Estimated by a model fitted to DFT

## LaPd₃ (111)/Ga₄GeO₈ (201̄) interface
ML-estimated r2SCAN+rVV10 results
remark: this method failed a lab check: work of separation
work of separation W_sep: 1 J m-2

## Mo₃Te₄ (011̄2)/Ta₂N (101̄0) interface
ML-estimated r2SCAN+rVV10 results
work of separation W_sep: 1.69 J m-2